crystal  method  remark  result
I213 Hg3S2Cl2(100) on P63/mmc MoTe2(0001)  ML-r2SCAN+rVV10 with HSE06 band edges  -  VBM of Hg3S2Cl2 relative to MoTe2 -1.75 eV
Rh3Ni on amorphous ZrO2  ML-r2SCAN meta-GGA  a learned potential made the glass  unrelaxed work of adhesion 1.80 J/m2